crystal  functional  remark  E-modulus [GPa]
glassy SiO2-SrO-Al2O3 (molar ratio 61.9:35.1:3.1)  ML-r2SCAN+rVV10  a learned potential made the glass  64
glassy S40Si24Se19Ge17  ML-r2SCAN+rVV10  a learned potential made the glass  17.8